Surrogate-model predictions

surrogate r²SCAN+rVV10 predicts that the hexagonal LaBr<sub>3</sub>(11-20)/cubic InSb(100) interface has a W<sub>sep</sub> of 0.29 J/m2.
surrogate r²SCAN+rVV10 gives the tetragonal Nb<sub>4</sub>N<sub>5</sub>(100)/tetragonal TiSb<sub>2</sub>(101) interface a W<sub>sep</sub> of 2.16 J/m2.
surrogate r²SCAN+rVV10 predicts that the cubic ZrN(100)/cubic ZrRu(111) interface has a W<sub>sep</sub> of 3.06 J/m2.
surrogate r²SCAN+rVV10 gives the tetragonal V<sub>5</sub>Si<sub>3</sub>(100)/cubic HfN(100) interface a W<sub>sep</sub> of 4.94 J/m2.
surrogate r²SCAN+rVV10 predicts that Fm-3m DyH2(110) on Cmcm NbB(010) has a W<sub>sep</sub> of 2.5 J/m2.
surrogate r²SCAN+rVV10 gives the X2 oxyorthosilicate-structured Y<sub>2</sub>SiO<sub>5</sub>(001)/Fe(110) interface (remark: this method failed a lab check: a work of adhesion's change between two substrates) a W<sub>sep</sub> of 1.11 J/m2.
surrogate r²SCAN+rVV10 gives the tetragonal Cu<sub>2</sub>CdSiTe<sub>4</sub>(001)/tetragonal AgAlSe<sub>2</sub>(101) interface a W<sub>sep</sub> of 0.45 J/m2.
surrogate r²SCAN+rVV10 gives Fm-3m ZrC(100) on F-43m BAs(100) (remark: this method failed a lab check: work of separation) a W<sub>sep</sub> of 2.89 J/m2.
surrogate r²SCAN+rVV10 predicts that the cubic Cu<sub>3</sub>Au(100)/cubic SiGe(110) interface (remark: this method failed a lab check: work of separation) has a W<sub>sep</sub> of 2.81 J/m2.
surrogate r²SCAN+rVV10 gives the tetragonal W<sub>2</sub>B(001)/orthorhombic Sb<sub>2</sub>Se<sub>3</sub>(100) interface (remark: this method failed a lab check: work of separation) a W<sub>sep</sub> of 2.94 J/m2.
surrogate r²SCAN+rVV10 gives Fm-3m TbAs(100) on I-42d AgInS2(110) (remark: this method failed a lab check: work of separation) a W<sub>sep</sub> of 0.83 J/m2.
surrogate r²SCAN+rVV10 predicts that the monoclinic Gd<sub>3</sub>BiO<sub>3</sub>(100)/cubic KTaO<sub>3</sub>(110) interface has a W<sub>sep</sub> of 1.79 J/m2.
surrogate r²SCAN+rVV10 gives P63/mmc Ti(10-11) on P6/mmm MgB2(0001) a W<sub>sep</sub> of 7.99 J/m2.
surrogate r²SCAN+rVV10 predicts that the tetragonal Mo<sub>5</sub>Ge<sub>3</sub>(110)/orthorhombic AlTaO<sub>4</sub>(010) interface (remark: this method failed a lab check: work of separation) has a W<sub>sep</sub> of 1.49 J/m2.
surrogate r²SCAN+rVV10 predicts that Fm-3m Rh(100) on P42/mnm MnF2(110) (remark: this method failed a lab check: work of separation) has a W<sub>sep</sub> of 0.83 J/m2.
surrogate r²SCAN+rVV10 predicts that the scheelite CaWO<sub>4</sub>(112)/rhombohedral CaCN<sub>2</sub>(11-20) interface has a W<sub>sep</sub> of 0.77 J/m2.